Estimates, from a fitted model

# ML-estimated forbidden gap [eV]
LiSbS<sub>3</sub>: 1.94
BaCsBr<sub>3</sub>: 6.43
SnHgTl<sub>2</sub>S<sub>4</sub>: 1.80
Tl<sub>2</sub>GeP<sub>2</sub>Al<sub>6</sub>: 0.78
K0.82Na0.18Ag2PS4 (I-42m): 2.93
orthorhombic Na<sub>2</sub>Ga<sub>2</sub>SiS<sub>6</sub> (Fdd2): 3.67
trigonal K<sub>2</sub>PtC<sub>1.88</sub>Si<sub>0.12</sub> (P-3m1): 1.71
CuCaSeO: 1.17
CdH<sub>4</sub>N<sub>2</sub>: 3.54
TbV1.98P0.02BiO8: 2.62
Te<sub>2.91</sub>Sb<sub>2</sub>Se<sub>0.09</sub>: 0.29
BaYb2O4: 4.36
AgAl0.2In4.8Te8: 0.75
Lu<sub>1.99</sub>Er<sub>0.01</sub>ZnS<sub>4</sub>: 2.76
TlRb<sub>2</sub>Cl<sub>5</sub>: 3.18
Nd0.79Lu0.21VO4: 3.56
monoclinic LiO<sub>4</sub>TiLu (P2<sub>1</sub>/c): 3.91
HgI<sub>0.02</sub>Br<sub>0.98</sub>: 2.62
Ge<sub>0.85</sub>Mn<sub>0.15</sub>O<sub>2</sub>: 3.46
PdBr4: 1.15
NdCdLiO<sub>3</sub>: 3.84
Na<sub>0.5</sub>Ge<sub>0.98</sub>Mn<sub>0.02</sub>Pb<sub>1.75</sub>S<sub>4</sub>: 1.93
Ti<sub>0.99</sub>Eu<sub>0.01</sub>O<sub>2</sub>: 3.21
Ca3Ga2Si3S12: 3.61
Cu1.97Zn0.245Cd0.735Sn0.09Si0.93Se4: 1.80
Be<sub>0.09</sub>Co<sub>0.91</sub>O: 2.96
Ca<sub>4</sub>BP<sub>2</sub>N<sub>7</sub>: 4.13
Ti<sub>3</sub>Rb<sub>4</sub>Te<sub>9</sub>: 0.40
SnCrB<sub>0.9</sub>Dy<sub>0.1</sub>O<sub>4</sub>: 2.25
ErLaSe<sub>3</sub>: 1.55
SrPH<sub>3</sub>S<sub>4</sub>: 3.93
Cu(SbSe3)2: 0.88